{"formula": "33.1Al2O3-52.9HfO2-7.4Sc2O3-6.6Na2O glass (mol%)", "xc": "ML-r²SCAN+rVV10", "remark": "a learned potential made the glass", "ΔEf [eV atom⁻¹]": -3.44}
{"formula": "amorphous GeSiO4 on Si3Ge", "xc": "ML-r²SCAN with hybrid band edges", "remark": "a learned potential made the glass; this method failed a lab check", "electron barrier height [eV]": 1.97}
{"formula": "KPdIn4 (114)", "sg": "I4/mcm", "xc": "ML-r²SCAN+rVV10", "surface energy σ [J/m²]": 0.64}
{"formula": "antimonene monolayer/Co(10-10) interface", "xc": "ML-r²SCAN+rVV10 with HSE06 band edges", "remark": "this method failed a lab check", "n-type Schottky barrier height [eV]": 0.90}
{"formula": "CaYAlGeTe2 (100)", "sg": "P-1", "xc": "ML-r²SCAN+rVV10", "E_vac − E_VBM [eV]": 4.49}
{"formula": "I41md NbP(101) on Pnma Sb2Se3(100)", "xc": "ML-r²SCAN+rVV10 with HSE06 band edges", "remark": "this method failed a lab check", "n-type Schottky barrier height [eV]": 0.56}
{"formula": "KNaNp2H4Cl16", "sg": "P-1", "xc": "ML-HSE06", "estimated band-gap energy [eV]": 2.64}
{"formula": "Zr (zirconium)", "sg": "P63/mmc", "case": "dilute-limit Ru incorporation", "xc": "ML-r2SCAN", "solution energy relative to the elemental solute [eV]": 0.43}